Estimated by a model fitted to DFT

Crystal & Space group & Case & Functional & Remark & Result \\
\hline
polar orthorhombic HfO2 & - & Be on Hf's site next to interstitial Fe & ML-HSE06 & shallow levels aren't counted & thermodynamic +2/+1 level above the valence band 1.49 eV \\
bulk 2H-WS2 & - & rhenium substituting for tungsten next to a Zr_W substitution & ML-HSE06 & shallow levels aren't counted & thermodynamic charge transition level (0/-1) from the valence band 0.09 eV \\
wurtzite BeO & - & Ca on Be's site next to interstitial F & estimated HSE06 & shallow levels aren't counted & transition level above valence band (-1/-3) 8.58 eV \\
4H-SiC & P63mc & first-neighbour pair formed by Sb occupying one C site and the Ga_Si substitutional defect & ML-HSE06 & shallow levels aren't counted & ε(+1/0) − E_V 0.7 eV \\
wurtzite ZnO & - & Sn on Zn's site next to Zn on O's site & ML-predicted HSE06 & shallow levels aren't counted & transition level above valence band (+2/+1) 2.04 eV \\
α-quartz SiO2 & - & substitutional Sb on the Si site and a single Al atom replacing Si side by side & ML-HSE06 & shallow levels aren't counted & ε(0/-2) referenced to the valence band edge 5.71 eV \\
wurtzite AlN & - & V_Al-V_Al complex & estimated HSE06 & shallow levels aren't counted & transition level above valence band (-1/-2) 2.28 eV \\
α-Al2O3 & - & substitutional Ge on the Al sublattice beside Cu on the Al site & ML-predicted HSE06 & shallow levels aren't counted & 0/-1 level, VBM-referenced 3.44 eV \\
diamond & - & nearest-neighbour configuration of the Mg-on-C substitution and the F_C substitutional defect & ML-estimated HSE06 & shallow levels aren't counted & (-2/-3) level measured from the valence band maximum 5.02 eV \\
β-Ga2O3 & - & nearest-neighbour pair of Cl occupying one O site and one Nb atom in place of a host Ga atom & ML-estimated HSE06 & shallow levels aren't counted & location of ε(+3/+2) above the valence band edge 2.39 eV \\
m-ZrO2 & - & 1NN complex of the Te_O substitutional defect with one Ta atom in place of a host Zr atom & estimated HSE06 & shallow levels aren't counted & +1/0 charge-state transition energy above the VBM 4.4 eV \\
wurtzite GaN & - & complex of substitutional carbon on the nitrogen sublattice and a nitrogen interstitial & ML-estimated HSE06 & shallow levels aren't counted & +2/0 thermodynamic level (from VBM) 1.38 eV \\
2H-MoS2 & P63/mmc & complex of a Ga_Mo substitution and substitutional O on the S sublattice & ML-HSE06 & shallow levels aren't counted & (0/-1) level measured from the valence band maximum 0.18 eV \\
rhombohedral LaAlO3 & R-3c & C_O substitutional defect as a nearest neighbour of Hf occupying one Al site & ML-estimated HSE06 & shallow levels aren't counted & transition level above valence band (+3/+1) 2.44 eV \\
HfZrO4 & Pc & potassium atom occupying a hafnium site beside fluorine at an oxygen site, an ordered alloy & surrogate HSE06 & shallow levels aren't counted & transition level for +1/0 relative to the VBM 0.92 eV \\
silicon & - & interstitial Fe next to interstitial Na & ML-predicted HSE06 & shallow levels aren't counted & +2/+1 level relative to the VBM 0.33 eV \\